# Neural-network predictions for real and hypothetical materials

ML-r2SCAN+rVV10 run on YScO3(100) (Pnma) on an AgCd2GaS4(100) (Pmn2_1) substrate (remark: this method failed a lab check) finished: work of separation = 0.99 J/m²
ML-r2SCAN+rVV10 run on K(110) (Im-3m) on a Pt6Si5(001) (P2_1/m) substrate (remark: this method failed a lab check) finished: work of separation = 1.46 J/m²
ML-r2SCAN+rVV10 run on ZnIn2Se4(100) (I-4) on a BiGaO3(001) (Pcca) substrate, fit 3 (remark: this method failed a lab check) finished: work of separation = 0.59 J/m²
ML-r2SCAN+rVV10 run on NaCl(100) (Fm-3m) on a SiS2(010) (Ibam) substrate (remark: this method failed a lab check) finished: work of separation = 0.16 J/m²
ML-r2SCAN+rVV10 run on R-3c CaCO3(10-14) on C2/m SrBi2O4(100) (remark: this method failed a lab check) finished: work of separation = 0.44 J/m²
ML-r2SCAN+rVV10 run on Hf2Si(101) (I4/mcm) on a V3Si(100) (Pm-3n) substrate (remark: this method failed a lab check) finished: work of separation = 4.31 J/m²
ML-r2SCAN+rVV10 run on Ti2O(01-11) (P-3m1) on a BiInO3(100) (Pna2_1) substrate, fit 2 (remark: this method failed a lab check) finished: work of separation = 3.29 J/m²
ML-r2SCAN+rVV10 run on I4/mcm W5Si3(110) on Pm-3m Ti3InN(100) (remark: this method failed a lab check) finished: work of separation = 4.08 J/m²
ML-r2SCAN+rVV10 run on CdTe(110) (F-43m) on a Ba3As2O8(01-12) (R-3m) substrate (remark: this method failed a lab check) finished: work of separation = 0.45 J/m²
ML-r2SCAN+rVV10 run on Co2Si(101) (Pnma) on a BeO(11-20) (P6_3mc) substrate (remark: this method failed a lab check) finished: work of separation = 0.96 J/m²
ML-r2SCAN+rVV10 run on LaNbO4(010) (C2/c) on a BaMgF4(010) (Cmc2_1) substrate (remark: this method failed a lab check) finished: work of separation = 0.80 J/m²
ML-r2SCAN+rVV10 run on I41/amd Sn(101) on P212121 Ag2SiO3(001) (remark: this method failed a lab check) finished: work of separation = 1.61 J/m²
ML-r2SCAN+rVV10 run on Im-3m Li(100) on Pm-3m Ti3InN(100) (remark: this method failed a lab check) finished: work of separation = 1.81 J/m²
ML-r2SCAN+rVV10 run on Pnma CoB(001) on F-43m GaN(110), fit 2 (remark: this method failed a lab check) finished: work of separation = 2.56 J/m²
ML-r2SCAN+rVV10 run on ZrSi(001) (Cmcm) on a CuAl2(211) (I4/mcm) substrate (remark: this method failed a lab check) finished: work of separation = 2.54 J/m²
ML-r2SCAN+rVV10 run on PtTe2(0001) (P-3m1) on a NbRuSb(110) (F-43m) substrate (remark: this method failed a lab check) finished: work of separation = 1.35 J/m²
ML-r2SCAN+rVV10 run on Im-3 IrAs3(110) on P3221 SiO2(01-11) (remark: this method failed a lab check) finished: work of separation = 1.18 J/m²
ML-r2SCAN+rVV10 run on Tl(10-11) (P6_3/mmc) on a MgO(100) (Fm-3m) substrate (remark: this method failed a lab check) finished: work of separation = 0.48 J/m²
ML-r2SCAN+rVV10 run on RbHoO2(10-14) (R-3m) on a Ti2N(210) (P4_2/mnm) substrate (remark: this method failed a lab check) finished: work of separation = 1.59 J/m²
ML-r2SCAN+rVV10 run on Fm-3m KCl(100) on P63/mmc WSe2(0001) (remark: this method failed a lab check) finished: work of separation = 0.23 J/m²
ML-r2SCAN+rVV10 run on TiN(100) (Fm-3m) on a Bi2In4S9(001) (P2_1/m) substrate (remark: this method failed a lab check) finished: work of separation = 0.95 J/m²
ML-r2SCAN+rVV10 run on I41/amd ZrSiO4(110) on Pnma IrGe(001), fit 2 (remark: this method failed a lab check) finished: work of separation = 0.83 J/m²
ML-r2SCAN+rVV10 run on RbNdO2(0001) (R-3m) on a ZnCl2(0001) (P-3m1) substrate (remark: this method failed a lab check) finished: work of separation = 0.16 J/m²
ML-r2SCAN+rVV10 run on I41md NbAs(001) on P21/m Ta2Se3(10-1) (remark: this method failed a lab check) finished: work of separation = 2.17 J/m²
ML-r2SCAN+rVV10 run on Ti2AlN(0001) (P6_3/mmc) on a SiO2(101) (P4_12_12) substrate (remark: this method failed a lab check) finished: work of separation = 3.40 J/m²
ML-r2SCAN+rVV10 run on Rb2PtC2(10-10) (P-3m1) on a Zn3Mo2O9(001) (P2_1/m) substrate (remark: this method failed a lab check) finished: work of separation = 0.67 J/m²
ML-r2SCAN+rVV10 run on GaSb(110) (F-43m) on a GaAs(111)A (F-43m) substrate, fit 3 (remark: this method failed a lab check) finished: work of separation = 0.89 J/m²
ML-r2SCAN+rVV10 run on ScS(100) (Fm-3m) on a Cu2MgSiSe4(010) (Pmn2_1) substrate (remark: this method failed a lab check) finished: work of separation = 0.64 J/m²
ML-r2SCAN+rVV10 run on In(101) (I4/mmm) on a MoTe2(0001) (P6_3/mmc) substrate (remark: this method failed a lab check) finished: work of separation = 0.44 J/m²
ML-r2SCAN+rVV10 run on GaP(100) (F-43m) on a Co2Si(001) (Pnma) substrate, fit 2 (remark: this method failed a lab check) finished: work of separation = 2.96 J/m²
ML-r2SCAN+rVV10 run on R-3c GaF3(01-12) on I4/mmm Ca4Sb2O(001) (remark: this method failed a lab check) finished: work of separation = 0.91 J/m²
ML-r2SCAN+rVV10 run on Ta5N6(10-10) (P6_3/mcm) on a LaZn(100) (Pm-3m) substrate (remark: this method failed a lab check) finished: work of separation = 3.59 J/m²